## amorphous Al71Bi20Si9 oxide
ML-r2SCAN+rVV10 results
remark: a learned potential made the glass
elastic modulus: 111 GPa

## amorphous Si-Al-O-N (cation ratio Si:Al = 76:24, N/(N+O) = 0.11)
ML-r2SCAN+rVV10 results
remark: a learned potential made the glass
elastic modulus: 93 GPa

## Zn–Zr glass (56 at.% Zn and 44 at.% Zr)
ML-r²SCAN results
remark: a learned potential made the glass; the modulus is about 15% above a fully relaxed glass's
elastic modulus: 88 GPa

## Co–Li–Ca glass (45 at.% Co, 32 at.% Li and 23 at.% Ca)
ML-r²SCAN results
remark: a learned potential made the glass; the modulus is about 15% above a fully relaxed glass's
elastic modulus: 42.0 GPa

## amorphous Fe–H (98 at.% Fe and 2 at.% H, mass density 2.745 g cm⁻³)
ML-r2SCAN+rVV10 results
remark: a learned potential made the glass
elastic modulus: 229 GPa

## amorphous HfTaYSiO<sub>x</sub> (Hf:Ta:Y:Si = 61:25:9:5)
ML-r2SCAN+rVV10 results
remark: a learned potential made the glass
elastic modulus: 128 GPa

## amorphous Te49Zr32Fe19 oxide
ML-r2SCAN+rVV10 results
remark: a learned potential made the glass
elastic modulus: 63 GPa

## amorphous Sn–Ga–Te (33 at.% Sn, 14 at.% Ga and 53 at.% Te)
ML-r2SCAN+rVV10 results
remark: a learned potential made the glass
elastic modulus: 26.1 GPa

## amorphous In50Ga28Zn22 oxide
ML-r2SCAN+rVV10 results
remark: a learned potential made the glass
elastic modulus: 106 GPa

## amorphous TiLaBaTaO<sub>x</sub> (Ti:La:Ba:Ta = 35:26:26:13)
ML-r2SCAN+rVV10 results
remark: a learned potential made the glass
elastic modulus: 70 GPa

## amorphous Sb–S (54 at.% Sb and 46 at.% S)
ML-r2SCAN+rVV10 results
remark: a learned potential made the glass
elastic modulus: 22.8 GPa

## La–Ta–Mo glass (51 at.% La, 31 at.% Ta and 18 at.% Mo)
ML-r²SCAN results
remark: a learned potential made the glass; the modulus is about 15% above a fully relaxed glass's
elastic modulus: 41.2 GPa

## amorphous Si-Hf-Zr-B-O-N (cation ratio Si:Hf:Zr:B = 60:25:10:5, N/(N+O) = 0.42)
ML-r2SCAN+rVV10 results
remark: a learned potential made the glass
elastic modulus: 133 GPa

## amorphous HfSiKO<sub>x</sub> (Hf:Si:K = 55:41:4)
ML-r2SCAN+rVV10 results
remark: a learned potential made the glass
elastic modulus: 96 GPa

## amorphous ZnSnWInO<sub>x</sub> (Zn:Sn:W:In = 46:23:16:15)
ML-r2SCAN+rVV10 results
remark: a learned potential made the glass
elastic modulus: 93 GPa

## amorphous CaTiNbO<sub>x</sub> (Ca:Ti:Nb = 48:46:6)
ML-r2SCAN+rVV10 results
remark: a learned potential made the glass
elastic modulus: 89 GPa